# A fitted model's guesses for known or invented materials (not simulated directly)

ML-r2SCAN+rVV10 with HSE06 band edges predicts that Pnnm InS(100) on Pnma LaFeO3(100) has a ΔEv (film relative to the substrate) of 0.61 eV.
ML-r2SCAN gives Al₆Ba₂O₁₁ [Pnnm] a predicted energy gap of 4.98 eV.
ML-r2SCAN+rVV10 gives I4/mmm BaO₂ (001) on top of R3̄m Sb₂Te₃ (0001) (remark: this method failed a lab check) a work of separation (WoS) of 0.32 J m⁻².
ML-PBEsol predicts that AuHf₂ [Pnma] has an enthalpy of formation of -0.38 eV atom⁻¹.
ML-r2SCAN gives a (1̄11)-oriented surface of BaCaLi₃N₄P [P1̄] (from the bulk band edges) a VBM depth below vacuum of 2.34 eV.
an ML model of a learned potential predicts that Al₀.₃₇Si₀.₃₄Sr₀.₂₉O₁.₂₆₆N₀.₁₇₃ glass has a density of 3.28 g cm⁻³.
ML-HSE06 predicts that a (100)-oriented surface of Rb₂Cu(H₂V₂O₇)₂·2H₂O [P1̄] (from the bulk band edges) has a VBM depth below vacuum of 7.45 eV.
ML-r2SCAN with hybrid band edges gives a 4H-SiC channel with an a-N₀.₇Hf₀.₃O₂.₃₅ dielectric (remark: a learned potential made the glass; this method failed a lab check) a conduction band discontinuity (barrier for electrons) of 1.49 eV.
ML-r2SCAN with HSE06 band edges gives Teᵢ in Dy₂OTe₂ [P2₁/c] (optimal growth conditions for forming the defect) (remark: further charges may be stable) a ΔHf (EF = E_VBM + Eg/2) of 2.27 eV.
ML-r2SCAN+rVV10 predicts that non-crystalline Si₂₀Ti₈₀ (remark: a learned potential made the glass) has a formation energy E_f of -0.29 eV atom⁻¹.
ML-r2SCAN gives a dilute Sn impurity in bcc W a solution energy E_sol (elemental solute reference) of 1.84 eV.
ML-r2SCAN+rVV10 predicts that single-layer SnO supported on graphite has a rigid work of separation of 0.22 J m⁻².
ML-r2SCAN with HSE06's shift predicts that amorphous Hf70Si21Al9 oxynitride with 48% N (remark: a learned potential made the glass; this method failed a lab check) has a predicted Tauc gap of 3.60 eV.
ML-r2SCAN gives a pair of C_Pa and Pa_C antisite defects in C₄LaPa₃ [P4/mmm] (charge: 0) a formation energy of a close antisite pair of 7.85 eV.
ML-DD-r2SCANH with spin-orbit coupling predicts that InLiMgS₃ [Cm] has a predicted energy gap of 4.19 eV.
ML-r2SCAN+rVV10 predicts that amorphous Si58Al21Y21 oxynitride with 82% N (remark: a learned potential made the glass) has a density of 3.60 g cm⁻³.
ML-r2SCAN+D3 predicts that Sb₃₃As₁₈S₄₉ glass (remark: a learned potential made the glass) has an energy of formation of -0.13 eV atom⁻¹.
ML-r2SCAN predicts that Co₂SiZn [P4/mmm] has an enthalpy of formation of -0.22 eV atom⁻¹.
ML-r2SCAN+rVV10 predicts that Si₇P₁₀Se₄₈Te₃₅ glass (remark: a learned potential made the glass) has an elastic modulus (E) of 15.6 GPa.
ML-r2SCAN+rVV10 predicts that P₁₆Sb₃Te₅₄S₂₇ glass (remark: a learned potential made the glass) has a density of 4.53 g cm⁻³.
ML-r2SCAN+rVV10 gives a (1110)-oriented surface of HgMg₂Se₅Zn₂ [I4̄m2] (from the bulk band edges) a VBM depth below vacuum of 5.90 eV.
ML-r2SCAN predicts that CrCo6TcPt4 [P-4m2] has a ħω_p of 3.80 eV.
ML-r2SCAN gives Ag₅Cu₁₅Sr₃Zr₉ [P2/m] a predicted energy gap of 0.00 eV.
ML-r2SCAN predicts that PdPtCa2 [P63/mmc] has a shear modulus G of 26.8 GPa.
ML-HSE06+SOC predicts that the interface of Al₀.₈₁₂₅In₀.₁₈₇₅P with Al₀.₅In₀.₅As, pseudomorphic on GaAs₀.₆₈₇₅Sb₀.₃₁₂₅(001) (remark: this method failed a lab check) has a ΔEc (second layer relative to the first layer) of 0.19 eV.
ML-r2SCAN+D4 predicts that a (101)-oriented surface of AsMgTe [Pnma] has a VBM depth below vacuum of 4.76 eV.
ML-r2SCAN gives CCr₈Ga₃N₃ [P6₃/mcm] a shear modulus G of 106 GPa.
ML-r2SCAN+rVV10 with HSE06 band edges gives Zr_Bi in BiSb₃Te₆ [R3̄m] (remark: further charges may be stable) an acceptor ionization energy (0/-1) of 0.57 eV.
ML-r2SCAN+rVV10 with HSE06 band edges predicts that a Fm3̄m Al (100)/F4̄3m AlP (110) Schottky contact (remark: this method failed a lab check) has an n-type Schottky barrier of 0.61 eV.
ML-r2SCAN+rVV10 predicts that R3̄m RbDyO₂ (101̄4) on top of Fd3̄m C (100), fit 2 (remark: this method failed a lab check) has a work of separation (WoS) of 1.42 J m⁻².
ML-r2SCAN predicts that Si₀.₈₄Ta₀.₁₆O₁.₂₉N₀.₅₂₇ glass (remark: a learned potential made the glass) has a predicted band gap Eg including band-tail states of 2.45 eV.
ML-r2SCAN gives GeIr₅Ti₆ [C2/m] a ħω_p of 2.42 eV.